Pm-3m Ba3SnO(100) on Fd-3m La2Hf2O7(110) by ML-r2SCAN+rVV10 with HSE06 band edges (remark: this method failed a lab check) -> electron barrier 1.54 eV
orthorhombic KAs(001)/tetragonal tin dioxide (100), coincidence cell 2 by ML-r2SCAN+rVV10 (remark: this method failed a lab check) -> work of separation 0.73 J/m²
Ti4GaGe2 (Cmcm) by ML-r²SCAN -> formation energy -0.64 eV/atom
Ca6Sb2AsP (P2_1/c), Nd dopant on a Ca site (Nd_Ca) by ML-r2SCAN+rVV10 with HSE06 band edges (remark: further charges may be stable; 4f levels left out) -> transition level above valence band (+1/0) 1.59 eV
K4Ta3NbO12 (R-3m), F dopant on an O site (F_O) by ML-r2SCAN with HSE06 band edges (remark: further charges may be stable) -> transition level above valence band (+1/0) 3.55 eV
SrCoPdP2 (Immm) by ML-r²SCAN -> plasma frequency 3.49 eV
ZrMn2BiS6 (P-1), at 300 K by ML-r2SCAN+rVV10 -> isotopically pure lattice thermal conductivity 1.45 W/(m K)
Ga8SiSe7O16 (P-1) by ML-r2SCAN+rVV10 -> estimated band gap 0.91 eV
cubic tetrairon nitride (100) on top of cubic boron nitride (100), coincidence cell 2 by ML-r2SCAN+rVV10 with HSE06 band edges (remark: this method failed a lab check) -> electron barrier 3.37 eV
Pt3Sn(111) coating on paratellurite-structured tellurium dioxide (100) by ML-r2SCAN+rVV10 with HSE06 band edges -> electron barrier 2.10 eV
Hf2TaTe6(20-1) surface (C2/m) by ML-r2SCAN+D4 -> surface energy 0.13 J/m2
Fr3CsLi12O8 (P-43m) by ML-HSE -> electronic permittivity 3.20
Sr3Ga2As2S2 (R-3m), La dopant on a Sr site (La_Sr), in the growth that favours it most by ML-r2SCAN with HSE06 band edges (remark: further charges may be stable) -> formation energy with Fermi level in mid gap 0.31 eV
Ba2La2NiTe2O12 (R-3) by ML-HSE -> electronic permittivity 3.89
Mn3Be2Sb3(0001) surface (P6_3/mcm) by ML-r²SCAN -> surface energy 0.44 J/m2
Cs2Zn3Te4 (Ibam), at 300 K by ML-r2SCAN+rVV10 -> isotopically pure lattice thermal conductivity 0.92 W/(m K)
Rb2Te2 (Pbam) by ML-HSEsol -> static dielectric constant 8.3
In0.0625Al0.5625Ga0.375N/In0.125Al0.75Ga0.125N on GaN(0001) by ML-HSE06 with spin–orbit coupling (remark: this method failed a lab check) -> electron barrier from the first layer into the second 0.03 eV
TiMgAg(11-21) surface (P-62m) by an ML model of the study of adsorption in HSE06 (starting from r2SCAN's structures) -> adsorption energy of F by HSE06 -2.55 eV
AgSeO3 (P-1), Sr dopant on an O site (Sr_O) by ML-HSE (remark: further charges may be stable) -> transition level above valence band (+1/0) 1.24 eV
calcium zirconate–Sr0.5Ca0.5Sn0.25Ti0.75O3 heterointerface, pseudomorphic on Sr0.5Pb0.5SnO3(001) by an ML model of a dielectric-dependent hybrid with spin–orbit coupling (remark: this method failed a lab check) -> electron barrier from the first layer into the second -1.88 eV
CsZnPO4·6H2O (F-43m) by ML-r²SCAN -> bulk modulus 37.3 GPa
Zr4CN3 (C2/m) by ML-r²SCAN -> shear modulus 172 GPa
La3Mg4ScNi (P3m1), (11-20) surface by ML-r2SCAN+rVV10 -> surface energy 0.99 J/m2